Machine-learning estimates, not calculations

R3̄m PdCoO₂(0001) on top of P6/mmm CoSn(202̄1)
functional: estimated r²SCAN+rVV10
work of separation: 4.02 J/m²

Pmmn CuTe(001) on top of Fm3̄m LaN(100)
functional: estimated r²SCAN+rVV10
remark: this method failed a lab check: work of separation
work of separation: 0.66 J/m²